{"formula": "Y6CSe3Te2", "sg": "P63/m", "xc": "ML-DFT-HSE06", "predicted energy band gap [eV]": 0.00}
{"formula": "PbGeO3/SrSnO3 on CaTiO3(001)", "xc": "an ML model of a dielectric-dependent hybrid + spin-orbit coupling", "remark": "this method failed a lab check", "CBO (second layer relative to the first layer) [eV]": 2.39}
{"formula": "Sn7VO16", "sg": "C2", "case": "interstitial tin", "xc": "ML-r2SCAN with HSE06 band edges", "remark": "further charges may be stable", "ε(+1/0) − E_v [eV]": 2.47}
{"formula": "Cu3Be", "sg": "Cmcm", "xc": "ML-DFT-r2SCAN", "Drude plasma energy ħΩ_p [eV]": 7.71}
{"formula": "non-crystalline 44.3Nb2O5–19.7Ta2O5–29.5HfO2–6.6TiO2 (mol%)", "xc": "ML-r2SCAN with HSE06's shift", "remark": "a learned potential made the glass; this method failed a lab check", "predicted E_g (Tauc) [eV]": 4.27}
{"formula": "amorphous Fe56La36Co8 oxynitride with 25% N", "xc": "ML-r2SCAN with HSE06's shift", "remark": "a learned potential made the glass; this method failed a lab check", "predicted E_g (Tauc) [eV]": 3.35}
{"formula": "cubic sodium bromide (100)/tetragonal neodymium oxytelluride (101) heterojunction", "xc": "ML-r2SCAN+rVV10 with HSE06 band edges", "remark": "4f levels left out", "VBO (film relative to the substrate) [eV]": -2.72}
{"formula": "BaO2", "sg": "I4/mmm", "case": "chlorine substitutional on oxygen", "xc": "an ML model of the study of a defect (r2SCAN, against HSE06's band edges)", "remark": "further charges may be stable", "energy of formation of the defect with the Fermi energy at the gap centre, in the growth limit that favours it [eV]": 2.45}
{"formula": "NaSbO3/PbTi0.75Ge0.25O3 on LaScO3(001)", "xc": "an ML model of a dielectric-dependent hybrid + spin-orbit coupling", "remark": "this method failed a lab check", "CBO (second layer relative to the first layer) [eV]": 1.28}
{"formula": "GaSb0.4375P0.5625/Al0.875Ga0.125As0.1875P0.8125 heterojunction, coherently strained to (001)-oriented AlAs0.125P0.875", "xc": "ML-HSE06 + spin-orbit coupling", "remark": "this method failed a lab check", "VBO (first layer relative to the second layer) [eV]": 1.44}
{"formula": "(10-13) SrCuBi surface", "sg": "P63/mmc", "xc": "ML-DFT-r2SCAN", "specific surface energy [J m-2]": 0.71}
{"formula": "(010) ScCa2Tl surface", "sg": "Cmcm", "xc": "ML-DFT-r2SCAN", "r²SCAN adsorption energy of H [eV]": -0.78}
{"formula": "amorphous As35Ge27S38", "xc": "ML-r2SCAN+rVV10", "remark": "a learned potential made the glass", "modulus of elasticity in tension [GPa]": 27.7}
{"formula": "Ba2SmMgN3", "sg": "P-1", "xc": "ML-DFT-r2SCAN", "G [GPa]": 26.8}
{"formula": "Ta2CP", "sg": "P63/mmc", "xc": "ML-r2SCAN, quasi-harmonic to first order", "mean linear thermal expansion coefficient at 300 K from r2SCAN [10⁻⁶/K]": 5.8}
{"formula": "KCa(BH4)3", "sg": "Pna21", "xc": "ML-DFT-r2SCAN", "effective mass of a hole (m*_h) [m₀]": 5.1}